A fitted model's guesses for materials that may not exist:

With ML-r2SCAN, we obtain for Tl4ZnO3 (space group Cc) an electronic permittivity of 7.9.
Calculations on sodium hexafluoroindate (space group R-3, No. 148) with ML-HSE06 yield an electronic permittivity of 1.9.